Estimated by a model fitted to DFT

Compound & Space group & Case & Method & Migration barrier [eV] \\
\hline
SiC & F-43m & O migration by the vacancy mechanism, 3C, on C's site, paired with a vacancy of C, charge +1 & ML-estimated DFT-r2SCAN & 4.56 \\
zinc-blende AsB & - & vanadium interstitial migration, charge state +1 & ML-DFT-HSE06 & 1.73 \\
fluorite-type CoSi$_{2}$ & - & migration of the $\mathrm{Ni_{Si}}$–$\mathrm{v_{Si}}$ pair & estimated DFT-r2SCAN & 1.72 \\
ZnO & P63mc & In migration by the interstitial mechanism, wurtzite, charge +1 & surrogate DFT-r2SCAN & 0.78 \\